Properties predicted by machine learning for possibly hypothetical materials (not first-principles results):

Compound; Symmetry; Case; Functional; Remark; Result
Li3 Nb1 O4; No. 13; -; ML-r²SCAN; -; low-frequency dielectric constant 20.5
BaTl2GeIr2Rh; Pmn21; -; ML-r2SCAN+rVV10; -; G 33.2 GPa
Sc2Ru12P7; Cm; -; ML-r²SCAN; -; Drude plasma frequency 1.95 eV
CaNdCrTiO6; Pc; -; ML-r2SCAN+U; without LO-TO splitting; highest-frequency Γ mode without LO–TO splitting 764 cm-1
Li2 O4 S1; No. 63; -; ML-r²SCAN; -; ion-clamped dielectric constant 2.41
a-(HfO2)0.46(SiO2)0.26(SrO)0.15(ZrO2)0.13; -; -; ML-r2SCAN+rVV10; a learned potential made the glass; gravimetric density 6.25 g cm⁻³
Ag3 Al3 Se2 Te4; No. 35; (110) surface, from the bulk band edges; ML-r²SCAN; -; valence band maximum below the vacuum level 5.47 eV
Ra(NO3)2; Pa-3; (110) surface, from the bulk band edges; ML-r²SCAN; -; valence band maximum below the vacuum level 7.71 eV
a-Si13Sb27Te60 (at.%); -; -; ML-r2SCAN with HSE06's shift; "a learned potential made the glass; this method failed a lab check"; estimated band gap energy by the Tauc method 0.85 eV
In0.8125Ga0.1875As0.9375P0.0625/GaSb on InAs(110); -; -; ML-HSE06+SOC; this method failed a lab check; valence band lineup (In0.8125Ga0.1875As0.9375P0.0625 measured from GaSb) -0.60 eV
Be(0001) in contact with polar orthorhombic hafnia-structured ZrO2(210); -; -; ML-r2SCAN+rVV10; this method failed a lab check; work of interfacial separation per unit area 1.18 J/m^2
Al0.75Ga0.25P/AlP on In0.75Ga0.25P(001); -; -; ML-HSE06+SOC; this method failed a lab check; valence band lineup (Al0.75Ga0.25P measured from AlP) 0.15 eV
a-(HfO2)0.925(Nb2O5)0.075; -; -; ML-r2SCAN with HSE06's shift; "a learned potential made the glass; this method failed a lab check"; estimated band gap energy by the Tauc method 4.44 eV
Ga1 Pd12 V3; No. 123; -; ML-r²SCAN; -; formation energy per atom -0.32 eV/atom
Sr3Ca3Ag4Sn2; Cmcm; -; ML-r²SCAN; -; formation energy per atom -0.46 eV/atom
a-Ga32Ge24As13Te31 (at.%); -; -; ML-r2SCAN+D3; a learned potential made the glass; ΔE_f -0.16 eV/atom